C12H10Cl2O6 in P21/c; ML-r2SCAN+rVV10 shifted to the HSE06 gap; optical absorption coefficient for vertical transitions at a wavelength of 589 nm: 0.0 per μm